Surrogate-model predictions

We ran ML-predicted r²SCAN+rVV10 on ScTe(10-10) deposited on Sn(110) and found that its work of interfacial separation is 0.7 J m⁻².
When P63/mmc VP(10-10) on P63/mmc Nb2AlC(0001) is calculated with ML-predicted r²SCAN+rVV10, the work of interfacial separation is 4 J m⁻².
When a V(110)/Pt-terminated PtCoO2(0001) stack is calculated with ML-predicted r²SCAN+rVV10 (remark: this method has passed no lab check, and failed one on pairs that react), the work of separation (WoS) is 7.7 J m⁻².
We ran ML-predicted r²SCAN+rVV10 on TaSb2(20-1) deposited on Fe(111) and found that its work of interfacial separation is 2.3 J m⁻².
When MgSe(100) deposited on BaMg2As2(0001) is calculated with ML-predicted r²SCAN+rVV10, the work of interfacial separation is 0.7 J m⁻².
We ran ML-predicted r²SCAN+rVV10 on PdAs2(100) deposited on Cu2ZnGeTe4(001) (remark: this method failed a lab check: work of separation) and found that its work of interfacial separation is 1.1 J m⁻².
We ran ML-predicted r²SCAN+rVV10 on LaBi(100) deposited on TiSi2(010) [Cmcm] and found that its work of interfacial separation is 1.5 J m⁻².
When MnIr(101) deposited on AgI(100) is calculated with ML-predicted r²SCAN+rVV10 (remark: this method failed a lab check: work of separation), the work of interfacial separation is 1.2 J m⁻².